Estimates, from a fitted model

Columns: ML-estimated bulk modulus [GPa]; ML-estimated enthalpy of formation ΔH_f [eV/atom]; ML-estimated volume per atom [Å³]; ML-estimated shear modulus [GPa]; ML-estimated coefficient of thermal expansion [10⁻⁶/K]
CeAs5O14 60 -1.8 13.53 34.2 7.8
Ba3MoTa0.04Nb0.96O8.5 69 -3.0 15.26 38.8 13.0
Mn(SN)2 27.2 0.07 17.61 17.2 17.1
NiV2O4 176 -2.2 10.29 57 9.0
Y2ZnSiMo3O15 106 -2.6 13.08 38.1 7.5
Cr0.47Te0.53 51 -0.38 22.3 23.0 7.6
Ni4Sb2.8Sn9.2 85 -0.22 21.8 38.7 14.4
Ti3Al1.089Mg0.011C1.8 159 -0.8 13.01 122 8.7
SiI4O12 39.4 -0.70 14.57 22.8 23.3
Im-3m Fe0.95Al0.05 156 -0.01 11.95 78 11.8
Ga0.44Ge0.56 65 -0.03 20.7 38.7 13.0
gadolinium ditelluride 60 -1.3 29.3 28.1 14.8
Co2Pt4Ge7 163 -0.38 15.47 61 12.6
Ru0.9Pt0.1 312 -0.01 13.77 178 7.0
SnK2S2Cl8 11.8 -1.2 28.7 5.8 36.4
In2SrCe2O7 138 -3.0 14.42 61 10.4
NbPO4 60 -2.7 12.68 44.3 11.1
Mn2AgSbPd3O11 181 -1.1 11.12 60 8.0
P-3m1 Zn2KP2 44.0 -0.51 21.1 28.9 21.1
VZn3Pd3 144 -0.41 14.45 56 14.6
AgInSi2O6 121 -2.4 12.17 52 6.4
C2Nd2O7 98 -2.8 12.26 43.0 17.1
Zr3Si0.3Ge0.7C2 167 -1.0 15.03 116 8.0
CdH12C4Se4N6O2 12.4 -0.30 13.12 6.3 25.6